Estimates for ideal, clean interfaces

formula; method; remark; result
C2/m Nb2Se(100) on P63/mmc Nb2GaC(10-10); ML-r2SCAN+rVV10; -; interface separation energy 1.8 J/m^2
L12 PaIr3(110)/tetragonal CuInSe2(103) interface; ML-r2SCAN+rVV10; this method failed a lab check: work of separation; interface separation energy 2.7 J/m^2
tetragonal Mo2N(001)/orthorhombic CuSe2(101) interface; ML-r2SCAN+rVV10; -; interface separation energy 2.5 J/m^2
hexagonal SrAg5(10-10)/face-centered cubic Pb(110) interface; ML-r2SCAN+rVV10; -; interface separation energy 1.3 J/m^2
B1 HoAs(100)/hexagonal BeO(11-20) interface; ML-r2SCAN+rVV10; this method failed a lab check: work of separation; interface separation energy 0.6 J/m^2
cubic Ba3SnO(100)/tetragonal Zr5Te4(110) interface; ML-r2SCAN+rVV10; -; interface separation energy 1.1 J/m^2
P-3m1 Sm2O2S(0001) on Pmn21 Ag3PS4(100); ML-r2SCAN+rVV10; -; interface separation energy 0.6 J/m^2
Ir(111)/Ta-terminated tungsten carbide-type TaN(10−12) interface; ML-r2SCAN+rVV10; this method has passed no lab check, and failed one on pairs that react; work of interfacial separation per unit area 5.5 J/m^2
α-V3S(110)/tetragonal SrHCl(001) interface; ML-r2SCAN+rVV10; this method failed a lab check: work of separation; interface separation energy 0.5 J/m^2
CsCl-type YbPd(110)/C-type Lu2Si2O7(110) interface; ML-r2SCAN+rVV10; this method failed a lab check: work of separation; interface separation energy 1.3 J/m^2
Cmcm Pd3S(001) on Pnma CaTiO3(001); ML-r2SCAN+rVV10; this method failed a lab check: work of separation; interface separation energy 1.1 J/m^2
cubic YSb(100)/cubic BP(100) interface; ML-r2SCAN+rVV10; this method failed a lab check: work of separation; interface separation energy 2 J/m^2
Pm-3m YPt3(110) on P-3m1 PdTe2(0001); ML-r2SCAN+rVV10; -; interface separation energy 2.3 J/m^2
P63/mmc PtSn(10-11) on R-3m Bi(0001); ML-r2SCAN+rVV10; -; interface separation energy 1.3 J/m^2
trigonal MgCl2(0001)/cubic LuNiSb(100) interface; ML-r2SCAN+rVV10; -; interface separation energy 0.4 J/m^2
face-centered cubic Rh(110)/cubic Laves phase NdMg2(111) interface; ML-r2SCAN+rVV10; -; interface separation energy 4.3 J/m^2